Estimates, from a fitted model

For each compound: ML-estimated thermal conductivity k [W/(m K)]; ML-estimated formation enthalpy per atom [eV atom⁻¹]; ML-estimated bulk modulus [GPa]
KY₂RuO₆ = 2.7 -2.67 113
Yb₂P₇Pd₁₂ = 8 -0.77 150
Zn₀.₉₅Mg₀.₀₅SiLi₂ = 3.6 -0.29 46.3
Cd₀.₇₆Zn₀.₂₄Te = 2.6 -0.52 42.7
Cs3Bi2I6Br3 = 0.20 -1.12 12.3
Bi₂SnSe₅ = 0.9 -0.35 39.8
Ca3ZnGe2 = 1.8 -0.62 51
Ir₅CoAs₃ = 7.6 -0.20 232